# Neural-network predictions for possibly hypothetical materials

Si₁₉H₁₆O (Cc) / ML-r²SCAN+rVV10 / hole effective mass 2.23 m_0
lanthanum(III) molybdate (La₂Mo₃O₁₂) (P1̄) / ML-DFT (r2SCAN) / hole effective mass 13.0 m_0
BaY₈CoSi₆O₂₆ (P1) / ML-r²SCAN+U / hole effective mass 21.1 m_0
K2TlVS4 (I-42m) / ML-r²SCAN+rVV10 / hole effective mass 1.37 m_0